Estimates for ideal, clean interfaces

ML-predicted r2SCAN+rVV10 predicts that I41/amd Sn(110) on P4/nmm LaOBr(001) (remark: this method failed a lab check: work of separation) has an ideal work of separation (W_sep) of 0.34 J m-2.